Estimates for ideal, clean interfaces

compound; theory; remark; result
HfZrO4(110) [P-1] [baddeleyite (110)]/TaBO4(110) [I41/amd] interface; surrogate r2SCAN+rVV10; -; separation work 1.4 J/m^2
Pm-3m ScPd3(110) on P-6m2 NbN(10-11); surrogate r2SCAN+rVV10; -; separation work 3.7 J/m^2
Pm-3m ScPt(110) on Pm-3m BaSnO3(110); surrogate r2SCAN+rVV10; this method failed a lab check: work of separation; separation work 2.8 J/m^2
YN(100) [Fm-3m]/Na2PtO2(011) [Immm] interface; surrogate r2SCAN+rVV10; -; separation work 0.5 J/m^2
LiCl(001)/Cu(001) interface; surrogate r2SCAN+rVV10; this method failed a lab check: a work of adhesion's change between two substrates; ideal work of separation (W_sep) 0.4 J/m^2
KSmS2(10-14) [R-3m]/Si(100) [Fd-3m] interface; surrogate r2SCAN+rVV10; -; separation work 1 J/m^2
Sc5Ge3(10-10) [P63/mcm]/La2O2Se(01-11) [P-3m1] interface; surrogate r2SCAN+rVV10; this method failed a lab check: work of separation; separation work 1.5 J/m^2
YCo5(0001) [P6/mmm]/ScPd3(111) [Pm-3m] interface; surrogate r2SCAN+rVV10; -; separation work 3.8 J/m^2